# Surrogate-model predictions for possibly hypothetical materials (not calculations)

With ML-r2SCAN+rVV10, we obtain for 77.3SiO2–18.4Al2O3–4.3P2O5 glass (mol%) (remark: a learned potential made the glass) a modulus of elasticity of 74 GPa.
With ML-r2SCAN+rVV10, we obtain for Ba8Cu2Rh (space group No. 189) an estimated energy gap of 0.00 eV.
With ML-r2SCAN meta-GGA, we obtain for Al3Cu4La2Sn (space group No. 115) a shear modulus of 39.9 GPa.
Calculations on the In0.8125Ga0.1875As0.5P0.5/Hg0.625Zn0.25Mg0.125S interface, (001) orientation, at the in-plane lattice constant of InP0.3125Sb0.6875 with ML-HSE06 + SOC (remark: this method failed a lab check) yield a ΔE_c (Hg0.625Zn0.25Mg0.125S relative to In0.8125Ga0.1875As0.5P0.5) of -0.23 eV.
With ML-r2SCAN meta-GGA, we obtain for Mo3SiC (space group Cmcm) (remark: without LO-TO splitting) a highest Γ-point phonon frequency of 692 1/cm.
With ML-r2SCAN+rVV10, we obtain for ZrNbTe4 in bilayer form (remark: this method failed a lab check) a work of adhesion (W_ad) of 0.364 J m⁻².
With ML-r2SCAN+U, we obtain for BaBiCoO4 (space group No. 2) a hole effective mass of 12.3 m_e.
Calculations on Mo4Ta3Zn (space group No. 123) with ML-r2SCAN meta-GGA yield a bulk elastic modulus of 223 GPa.
With ML-r2SCAN+rVV10, we obtain for the (110) surface of In3AlO6 (space group Pna21) a valence band maximum below the vacuum level of 6.22 eV.
With ML-r2SCAN meta-GGA, we obtain for AgLiO12P4Rb2 (space group No. 43) (temperature: 300) a Tr(κ_L)/3 of the isotopically pure material at 300 K (BTE, r2SCAN functional) of 0.74 W/m·K.
With ML-r2SCAN meta-GGA, we obtain for AuInSe4Si (space group No. 82) (temperature: 300) a Tr(κ_L)/3 of the isotopically pure material at 300 K (BTE, r2SCAN functional) of 0.70 W/m·K.
With ML-r2SCAN+rVV10, we obtain for ZrS2 monolayer contacted by AuAl2(111) an ideal work of separation (unrelaxed) of 1.03 J m⁻².